Machine-learning estimates, not calculations

Formula & Space group & System & Method & Remark & Result \\
\hline
beta-gallia & No. 12 & Co interstitial defect neighboring a H interstitial defect (Co_i–H_i) & ML-estimated hybrid DFT (HSE06) & - & Eb for Co_i¹⁺ + H_i¹⁺ + 2 e⁻ → (Co_i–H_i)⁰ (positive means attraction) -0.01 eV \\
4H-SiC & P63mc & Si on C's site next to Zn on C's site & surrogate hybrid DFT (HSE06) & - & Eb for Si_C¹⁺ + Zn_C¹⁺ → (Si_C–Zn_C)²⁺ (positive means attraction) 1.22 eV \\
AlN (aluminum nitride) & - & Mn dopant on an Al site neighboring an Y dopant on an Al site (Mn_Al–Y_Al) & ML-estimated hybrid DFT (HSE06) & shallow levels aren't counted & charge-state transition level (0/1-) referenced to the VBM 2.44 eV \\
HfZrO4 (HZO) & No. 7 & Sr dopant on a Hf site neighboring a Li interstitial defect (Sr_Hf–Li_i), long-range-ordered alloy & estimated hybrid DFT (HSE06) & shallow levels aren't counted & charge-state transition level (1+/1-) referenced to the VBM 1.1 eV \\
MgO (magnesia) & - & Cr hopping between interstitial positions, 2+ charge state & estimated hybrid DFT (HSE06) & - & migration barrier 0.69 eV \\
hexagonal La2O3 & P-3m1 & Cl on O's site next to Y on La's site & estimated hybrid DFT (HSE06) & - & Eb for neutral defects (positive means attraction) 0.4 eV \\
CaF2 & Fm-3m & Al on Ca's site next to interstitial F & ML-hybrid DFT (HSE06) & - & Eb for neutral defects (positive means attraction) 7.52 eV \\
monoclinic HfO2 & P21/c & Br on O's site next to Mg on Hf's site & estimated hybrid DFT (HSE06) & shallow levels aren't counted & charge-state transition level (3+/1+) under the CBM 4.97 eV \\